ZnTe/Hg0.3125Cd0.625Mg0.0625Se0.0625Te0.9375 heterostructure on a (001) CdTe substrate by ML-HSE06 with spin–orbit coupling (remark: this method failed a lab check) -> hole barrier from the first layer into the second 0.07 eV